These calculated values have been blurred a little, so none is exact

At the approximate HSE06 level, a complex of a vacant O site and a H_i interstitial in rock-salt MgO (remark: the atom fills the vacancy; at or just beyond a band edge in HSE06) shows a thermodynamic charge transition level (+1/-1) from the valence band of 6.62 eV. At the approximate HSE06 level, a complex of an Y atom occupying a Hf site and a H_i interstitial in hafnon, HfSiO4 shows a +1/0 level, VBM-referenced of -0.12 eV. According to approximate HSE06, one Hf atom in place of a host Ga atom adjacent to a single Zn atom replacing Ga in beta-Ga2O3 (C2/m) has a thermodynamic +1/0 level above the valence band of 0.69 eV. According to approximate HSE06, a vacancy left by a missing Al atom and Ca substituting for Al on neighbouring sites in w-AlN (remark: Ca_Al–v_Al(+1) can rearrange into a lower defect; the host may rearrange around Ca_Al–v_Al(+1); the host may rearrange around Ca_Al–v_Al(0); Ca_Al–v_Al can rearrange into a lower defect) has an energy of the +1/0 transition above the valence band top of 0.83 eV. At the approximate HSE06 level, the Al_Ga-C_N pair in wurtzite GaN shows a (+3/0) level measured from the valence band maximum of 0.08 eV. At the approximate HSE06 level, the first-neighbour pair formed by N occupying one O site and Cl substituting for O in monoclinic ZrO2 shows a thermodynamic charge transition level (0/-1) from the valence band of 4.9 eV. At the approximate HSE06 level, a vacancy on the arsenic site beside a Si_Al substitution in zinc-blende AlAs (remark: Si_Al–v_As can rearrange into a lower defect) shows a ε(0/-1) referenced to the valence band edge of 1.71 eV. According to approximate HSE06, a nearest-neighbor pair of Si in place of one Al atom and Hf substituting for Al in α-Al2O3 (remark: Hf_Al–Si_Al(-4) can rearrange into a lower defect; some electrons of Hf_Al–Si_Al(-4) may be the host's own) has an energy of the -2/-4 transition above the valence band top of 7.46 eV. At the approximate HSE06 level, O on S's site next to Re on Mo's site in molybdenite (MoS2) (P63/mmc) shows a transition level above valence band (+1/0) of 1.04 eV. According to approximate HSE06, the Si_In-V_In complex in CuAu-I ordered InGaAs2 (an ordered alloy) has a thermodynamic charge transition level (0/-1) from the valence band of 0.8 eV. At the approximate HSE06 level, the first-neighbour pair formed by B on the Si sublattice and a vacancy on the Si sublattice in 3C-SiC (remark: B_Si–v_Si(0) can rearrange into a lower defect; B_Si–v_Si can rearrange into a lower defect) shows a transition level above valence band (0/-1) of 0.36 eV. At the approximate HSE06 level, a vacant O site and an interstitial H atom on neighbouring sites in zincite (ZnO) (remark: the atom fills the vacancy) shows a +3/+1 level, VBM-referenced of 1.1 eV. According to approximate HSE06, Al substituting for In in cubic In2O3 has a ε(+1/0) − E_V of 0.42 eV. At the approximate HSE06 level, Sr at a site normally held by Hf with Sr at a site normally held by Hf as its nearest neighbour in monoclinic HfO2 (P21/c) (remark: the host may rearrange around Sr_Hf–Sr_Hf(-2)) shows a transition level for -2/-4 relative to the VBM of 1.85 eV. According to approximate HSE06, As at a site normally held by B and one Si atom in place of a host B atom side by side in zinc-blende BAs has a +3/+2 level, VBM-referenced of 0.61 eV. At the approximate HSE06 level, a single La atom replacing Hf in the first coordination shell of C occupying one O site in Hf0.5Zr0.5O2 in hafnia's polar orthorhombic form, with Hf and Zr in alternate (001) planes shows a thermodynamic charge transition level (+1/-1) from the valence band of 3.49 eV. According to approximate HSE06, Se on Si's site in c-Si has a transition level above valence band (+1/0) of 1.24 eV. At the approximate HSE06 level, the first-neighbour pair formed by an empty O lattice site and N on the O sublattice in Cu2O (Pn-3m) shows a E(0/-1) − E_VBM of 0.4 eV. According to approximate HSE06, F on O's site next to interstitial O in bixbyite Y2O3 (remark: the host may rearrange around F_O–O_i(+1); F_O–O_i(-1) has rearranged away from the named sites) has a thermodynamic charge transition level (+1/-1) from the valence band of 1.28 eV. At the approximate HSE06 level, N on C's site next to Si on C's site in diamond (C) shows a ε(0/-1) above the valence band maximum of 4.14 eV. At the approximate HSE06 level, N substituting for O in the first coordination shell of Zr occupying one La site in hexagonal La2O3 (P-3m1) (remark: the host may rearrange around N_O–Zr_La(+5); N_O–Zr_La(+5) may not be converged) shows a ε(+5/+3) above the valence band maximum of 1.9 eV. According to approximate HSE06, Y substituting for Ti immediately neighbouring an interstitial H atom in anatase TiO2 has a position of the +1/0 level above the VBM of 0.77 eV. According to approximate HSE06, the 1NN complex of the N-on-O substitution with F on the O sublattice in alpha-quartz SiO2 (remark: F_O–N_O(0) has rearranged away from the named sites) has a transition level above valence band (0/-2) of 7.38 eV. According to approximate HSE06, C on the N sublattice adjacent to the P-on-Si substitution in beta-Si3N4 (P63/m) (remark: some electrons of C_N–P_Si(-4) may be the host's own; C_N–P_Si(-4) may not be converged) has an energy of the -2/-4 transition above the valence band top of 6.01 eV.